Calculated results with some random noise added

## monoclinic HfO2 (P21/c), substitutional Mg on the Hf sublattice next to an extra, interstitial H atom
approximate HSE06 results
remark: the host may rearrange around Mg_Hf–H_i(+1)
binding energy (positive if they attract) (Mg_Hf(0) + H_i(+1) → Mg_Hf–H_i(+1)): 0.7 eV